Surrogate-model predictions

With ML-r²SCAN+rVV10, we obtain for cubic YPt3(110)/tetragonal La2O2Te(101) (remark: this method failed a lab check: work of separation) a separation work of 1.48 J/m2.

With ML-r²SCAN+rVV10, we obtain for C2/m CoGe(110) on P-6m2 MoC(10-11) a separation work of 3.54 J/m2.

With ML-r²SCAN+rVV10, we obtain for β-Mo2N(001)/tetragonal MoSi2(001) a separation work of 3.26 J/m2.

With ML-r²SCAN+rVV10, we obtain for P63/mmc Ti2GaN(0001) on Pnma TiSi(110) a separation work of 3.91 J/m2.